{"compound": "iridium(IV) fluoride (IrF4)", "space_group": "Fdd2", "system": "T = 300 K", "method": "ML-DFT-r2SCAN", "thermal-conductivity-weighted median phonon group velocity [km s⁻¹]": 1.88}